Surrogate-model predictions

Calculations on the Hf vacancy in the first coordination shell of interstitial Mn in monoclinic HfO2 (P21/c) with estimated HSE06 yield a fixed-charge binding energy for v_Hf(-4) + Mn_i(+3) → v_Hf–Mn_i(-1) of 5.69 eV.